Estimates for ideal, clean interfaces

ML-estimated r2SCAN+rVV10 run on Fe4N(110) on top of NaI(110) (remark: this method failed a lab check: work of separation) finished: work of separation = 0.65 J/m²
ML-estimated r2SCAN+rVV10 run on Pm-3m Pd3Sn(111) on I-42m Zr3GeO8(101) (remark: this method failed a lab check: work of separation) finished: work of separation = 1.24 J/m²
ML-estimated r2SCAN+rVV10 run on I4/mcm Pt3Ge(112) on Pnma SrRuO3(100) finished: work of separation = 2.59 J/m²
ML-estimated r2SCAN+rVV10 run on Pm-3m NbO(100) on I4/mcm W5Si3(100) finished: work of separation = 3.1 J/m²
ML-estimated r2SCAN+rVV10 run on TaO2(100) on top of ThNi2(10-11) finished: work of separation = 1.65 J/m²
ML-estimated r2SCAN+rVV10 run on Ir4Si5(001) on top of CuAlS2(103) (remark: this method failed a lab check: work of separation) finished: work of separation = 1.42 J/m²
ML-estimated r2SCAN+rVV10 run on Nb2GaC(0001) on top of SmSF(001) (remark: this method failed a lab check: work of separation) finished: work of separation = 2.68 J/m²
ML-estimated r2SCAN+rVV10 run on LaMg2(100) on top of TiSe2(0001) finished: work of separation = 1.72 J/m²
ML-estimated r2SCAN+rVV10 run on F-43m YNiSb(110) on Amm2 BaTiO3(010) finished: work of separation = 1.6 J/m²
ML-estimated r2SCAN+rVV10 run on V2B3(010) on top of HoHg(100) finished: work of separation = 3.29 J/m²
ML-estimated r2SCAN+rVV10 run on InGaSb2(100) [zincblende (110)] on top of ZnCl2(010) finished: work of separation = 0.54 J/m²
ML-estimated r2SCAN+rVV10 run on PrPt2(111) on top of Au(100) finished: work of separation = 3.01 J/m²
ML-estimated r2SCAN+rVV10 run on Mo5Ge3(110) on top of Os(10-11) finished: work of separation = 5.56 J/m²
ML-estimated r2SCAN+rVV10 run on TiH2(101) on top of Nb(111) finished: work of separation = 2.82 J/m²
ML-estimated r2SCAN+rVV10 run on Pm-3m MgPd(100) on I4/mmm NbGa3(001) finished: work of separation = 2.97 J/m²
ML-estimated r2SCAN+rVV10 run on P21/c As2S3(010) on P42/mnm MnO2(100) finished: work of separation = 0.54 J/m²